The (01-1) surface of CuSbO3F in P-1 was studied in ML-r²SCAN, where its ionization potential equals 7.36 eV.

Mg₂₁Sr₃Si₈O₃₂F₁₆ in Pnma, no. 62 was studied in ML-HSE, where its estimated band gap E_g equals 6.76 eV.

Within ML-r²SCAN, a neutral ruthenium-site vacancy in Ru₂ScCa₂ in I4/mmm, no. 139 (ruthenium chemical potential at its upper limit) is found to have a formation enthalpy of 0.57 eV.

Within ML-r²SCAN, the (101̄0) surface of Hf₇Ba₉Se₁₇ in P6₃/mcm, no. 193 is found to have a surface energy γ of 0.49 J m⁻².

Within ML-r²SCAN, LaSi2 on ZnS(110) is found to have an interfacial energy of -0.65 J m⁻².

the junction between AlAs₀.₃₇₅P₀.₆₂₅ and AlAs₀.₆₂₅P₀.₃₇₅, (110) orientation, at the in-plane lattice constant of GaAs was studied in ML-HSE06 + spin-orbit coupling (remark: this method failed a lab check), where its band offset VBM(AlAs₀.₃₇₅P₀.₆₂₅) − VBM(AlAs₀.₆₂₅P₀.₃₇₅) equals -0.08 eV.

Within ML-r²SCAN+D3, amorphous Ge22Sb78 (remark: a learned potential made the glass) is found to have a formation energy per atom of 0.01 eV/atom.

Within ML-r²SCAN, Be₂TeSeNO₂ in Cmce, no. 64 is found to have a mean linear CTE at 300 K of 7.1 ppm/°C.

Within ML-RPBE, the (110) surface of ScCaPO₄ in P4₁22, no. 91 is found to have a H adsorption energy (RPBE) of 0.47 eV.

Within ML-r²SCAN, TaZn₂Cu₃N₆ in C2/m, no. 12 is found to have a bulk elastic modulus of 156 GPa.

Within ML-RPBE, the (100) surface of GaAgSi in P4/nmm, no. 129 is found to have a H adsorption energy (RPBE) of 0.08 eV.

BN(110) (F4̄3m) on a CuS₂(110) (Pa3̄) substrate was studied in ML-r²SCAN+rVV10 (remark: this method failed a lab check), where its interface separation energy equals 0.63 J m⁻².

Within ML-r²SCAN, ScGaCu₂S₄ in I4̄, no. 82 is found to have an effective mass of holes of 2.86 m0.

the junction between Al₀.₈₇₅Ga₀.₁₂₅As and Si₀.₈₇₅Ge₀.₁₂₅, (001) orientation, at the in-plane lattice constant of Si₀.₅Ge₀.₅ was studied in ML-HSE06 + spin-orbit coupling (remark: this method failed a lab check), where its band offset CBM(Si₀.₈₇₅Ge₀.₁₂₅) − CBM(Al₀.₈₇₅Ga₀.₁₂₅As) equals -0.43 eV.

Within ML-r²SCAN, the (110) surface of BeS in F-43m is found to have an ionization potential of 6.73 eV.

Within ML-r²SCAN, a dilute Co solute in Ge in Fm-3m is found to have a solution energy relative to the elemental solute of 0.88 eV.

Within ML-r²SCAN, Ti-Si glass (49 at.% Si, balance Ti) (remark: a learned potential made the glass) is found to have a mass per unit volume of 4.47 g/cm3.

crystalline NbVC2 on amorphous Al2O3 was studied in ML-r²SCAN (remark: a learned potential made the glass; this method failed a lab check), where its EWF equals 4.21 eV.

Within ML-r²SCAN, Ag₁₈Rb₁₂Te₁₀Se₅ in I4₁/amd, no. 141 is found to have a CBM effective mass of 0.31 m0.

Within ML-r²SCAN+rVV10 with HSE06 band edges, the Zr₃AlN(010) (Cmcm)/Zn₂SiO₄(112̄0) (R3̄) interface (remark: this method failed a lab check) is found to have an electron injection barrier of 0.83 eV.

PdCu on AlGaAs2(110) was studied in ML-r²SCAN with HSE06 band edges (remark: this method failed a lab check), where its electron injection barrier equals 0.92 eV.

Within ML-r²SCAN+rVV10 with HSE06 band edges, the CoS₂(100) (Pa3̄)/Na₂O(110) (Fm3̄m) interface (remark: this method failed a lab check) is found to have an electron injection barrier of 1.83 eV.

Within ML-r²SCAN, a neutral nitrogen-site vacancy in V₄Ti₄N₇ in I4/mmm, no. 139 (nitrogen chemical potential at its upper limit) is found to have a formation enthalpy of 2.03 eV.

AlBTe₃ in Cccm, no. 66 was studied in ML-HSE06+D3 (remark: without LO-TO splitting), where its highest-frequency Γ mode without LO–TO splitting equals 641 cm-1.